Machine-learning estimates, not calculations

{"formula": "ordered Hf0.5Zr0.5O2", "sg": "Pc", "case": "K_Zr-Sr_Hf pair, ordered arrangement of the alloy atoms", "xc": "ML-estimated hybrid DFT (HSE06)", "remark": "shallow levels aren't counted", "(-1/+1) transition level below the conduction band [eV]": 4.53}
{"formula": "α-Al2O3", "sg": "R-3c", "case": "Te_O-Cl_i pair", "xc": "ML-predicted hybrid DFT (HSE06)", "remark": "shallow levels aren't counted", "(+2/+3) triple donor level above the valence band [eV]": 1.41}
{"formula": "4H-SiC", "sg": "P63mc", "case": "Be_Si-Ga_C pair", "xc": "surrogate hybrid DFT (HSE06)", "pair binding energy for Be_Si^-2 + Ga_C^0 → (Be_Si–Ga_C)^-2 (isolated defects minus complex) [eV]": 1.15}
{"formula": "monoclinic ZrO2", "sg": "P21/c", "case": "Al on Zr's site next to a vacancy of Zr", "xc": "ML-predicted hybrid DFT (HSE06)", "pair binding energy for neutral defects (isolated defects minus complex) [eV]": 1.09}
{"formula": "zinc blende AlAs", "sg": "F-43m", "case": "diffusion of aluminum-site gallium via aluminum vacancies, q = -3", "xc": "ML-predicted DFT (r2SCAN)", "migration barrier [eV]": 1.92}
{"formula": "garnet Y3Al5O12", "sg": "Ia-3d", "case": "tungsten hopping between interstitial positions, q = +6", "xc": "estimated DFT (r2SCAN)", "migration barrier [eV]": 1.97}
{"formula": "2H-AlN", "case": "Si_N-Cr_i pair", "xc": "ML-estimated hybrid DFT (HSE06)", "remark": "shallow levels aren't counted", "(+1/+2) double donor level above the valence band [eV]": 1.69}
{"formula": "alpha-quartz SiO2", "sg": "P3221", "case": "F on O's site next to interstitial Be", "xc": "ML-hybrid DFT (HSE06)", "remark": "shallow levels aren't counted", "(+1/+3) transition level above the valence band [eV]": 2.37}
{"formula": "zinc blende CdTe", "sg": "F-43m", "case": "manganese hopping between interstitial positions, q = +2", "xc": "ML-predicted DFT (r2SCAN)", "migration barrier [eV]": 0.66}
{"formula": "β-Si3N4", "case": "Hf_Si-In_Si pair", "xc": "surrogate hybrid DFT (HSE06)", "remark": "shallow levels aren't counted", "(-2/-1) double acceptor level above the valence band [eV]": 5.13}
{"formula": "monoclinic HfO2", "sg": "P21/c", "case": "tungsten hopping between interstitial positions, q = +3", "xc": "surrogate DFT (r2SCAN)", "migration barrier [eV]": 2.81}
{"formula": "CuAu-type In0.5Ga0.5As", "case": "Ag_Ga-C_As pair, ordered arrangement of the alloy atoms", "xc": "ML-predicted hybrid DFT (HSE06)", "pair binding energy for neutral defects (isolated defects minus complex) [eV]": 0.11}
{"formula": "β-Ga2O3", "sg": "C2/m", "case": "B_Ga-Fe_Ga pair", "xc": "ML-predicted hybrid DFT (HSE06)", "pair binding energy for B_Ga^0 + Fe_Ga^+1 → (B_Ga–Fe_Ga)^+1 (isolated defects minus complex) [eV]": 0.24}
{"formula": "BeO", "sg": "P63mc", "case": "P migration by the vacancy mechanism, wurtzite, on O's site, paired with a vacancy of O, charge -1", "xc": "ML-estimated DFT (r2SCAN)", "migration barrier [eV]": 4.96}
{"formula": "cuprite Cu2O", "case": "Ag_Cu-Sr_Cu pair", "xc": "ML-estimated hybrid DFT (HSE06)", "pair binding energy for Ag_Cu^0 + Sr_Cu^+1 → (Ag_Cu–Sr_Cu)^+1 (isolated defects minus complex) [eV]": 0.15}
{"formula": "orthorhombic Si2N2O", "sg": "Cmc21", "case": "tantalum hopping between interstitial positions, q = +3", "xc": "surrogate DFT (r2SCAN)", "migration barrier [eV]": 1.26}